These calculated values have been blurred a little, so none is exact.

Note that the approximate r2SCAN lowest energy found at a separation of 4.74 Å relative to the nearest-neighbor pair (charge state -2) for the calcium–nitrogen complex (Ca_La–N_O) in rhombohedral lanthanum aluminium oxide (R3̄c) is about -0.01 eV.
With exchange and correlation described by approximate r2SCAN with HSE06 band edges, the p-SBH for VSi2 on AlSb(110) (remark: this method failed a lab check: a barrier's change between two contacts on one III–V crystal; this method failed a lab check: a barrier's change between two nitrides or other such compounds on Si or Ge) is 0.23 eV.
Approximate r2SCAN highest TS energy among impurity hops for migration of the Cl_F–Vac_F pair in fluorite-type calcium difluoride (q=+1): about 0.4 eV.
Note that the approximate HSE06 segregation energy relative to bulk germanium for O (interstitial) at the boundary between the GaAs layer and the underlying Ge(110) (sheet concentration of 1.46×10¹⁴ atoms/cm²) is about -0.15 eV.
In the case of the vacancy–vacancy complex (Vac_Ca–Vac_F) in calcium difluoride (Fm3̄m) (remark: the host may rearrange around v_Ca–v_F(+2); a lower state of v_Ca–v_F(+2) may be missing; the host may rearrange around v_Ca–v_F(+1)), the (+2/+1) thermodynamic transition level above the valence band edge from approximate HSE06 is about 0.4 eV.
Turning to the strontium–fluorine complex (Sr_Zr–Fᵢ) in m-zirconium(IV) oxide (remark: Sr_Zr–F_i(-1) can rearrange into a lower defect; the host may rearrange around Sr_Zr–F_i(-1); Sr_Zr–F_i can rearrange into a lower defect), the approximate HSE06 metastable (−1/−2) thermodynamic transition level above the valence band edge amounts to about 2.7 eV.
With exchange and correlation described by approximate HSE06, the E_bind ((S_N–Nᵢ)⁺² formed from S_N⁺¹ + Nᵢ⁺¹, positive if bound) for the sulfur–nitrogen complex (S_N–Nᵢ) in wurtzite gallium mononitride (P6₃mc) (remark: the host may rearrange around S_N–N_i(+2)) is about -2.33 eV.
The segregation energy with respect to a bulk site that approximate r2SCAN (VASP, relaxed) assigns to the a-Ti₀.₆₂(Si,Ge)0.38/Si₀.₅Ge₀.₅ contact with B substituted for Ge at site 2 of layer 1 (coordinated by 3 Ti and 1 Si, sample 3) is 0.07 eV.
According to approximate r2SCAN+rVV10 with HSE06 band edges, the p-SBH for the Y₂C (0001)/Si (110) interface (remark: this method failed a lab check: a barrier's change between two metals on one substrate) equals about 0.71 eV.
The approximate PBE0 result for the (0/−2) thermodynamic transition level above the valence band edge of Ga on Si's site next to interstitial H in alpha-quartz SiO2 (P3221) is about 7.1 eV.
Density functional theory with approximate r2SCAN+rVV10 with HSE06 band edges puts the p-SBH for Pm-3m ThTe(110) on I-42d MgGeAs2(100) (remark: this method failed a lab check: a barrier's change between two metals on one substrate) at 0.32 eV.
Here the migration energy barrier E_m parallel to the (0 0 1) plane for Ta migration by the interstitial mechanism in SnO (P4/nmm, tetragonal, charge +3) (remark: r2SCAN's barrier changed by +0.70 eV from the smaller supercell to the larger, so it may not be converged in the cell's size) is given by approximate HSE06 as 1.61 eV.
For a system consisting of the Si₀.₇₅Ge₀.₂₅/Si(001) heterojunction with As on an interfacial Ge or Si site (sheet concentration of 1.69×10¹⁴ atoms/cm²) (remark: the alloy is an ordered stand-in), the approximate r2SCAN segregation energy relative to bulk silicon is about 0.0 eV.
For Si on Ga's site next to interstitial F in InGaZnO4 (P2/m, an ordered alloy) (remark: Si_Ga–F_i can rearrange into a lower defect; F_i can rearrange into a lower defect), we find the approximate HSE06 E_bind ((Si_Ga–Fᵢ)⁺¹ formed from Si_Ga⁺¹ + Fᵢ⁰, positive if bound) to be about -0.3 eV.
At the approximate r2SCAN (VASP, relaxed) level, the n-SBH change for substitutional S on Si site 5, coordinated by 6 Ti and 2 Si, on the film side of the interface between Si and amorphous Ti₀.₅₀Si₀.₅₀ (wide sample 4) is about 0.00 eV.
Within approximate HSE06, the E_bind (neutral pair from neutral constituents, positive if bound) for Ta on Sn's site next to Zn on Sn's site in rutile SnO2 (P42/mnm) comes to about 3.18 eV.
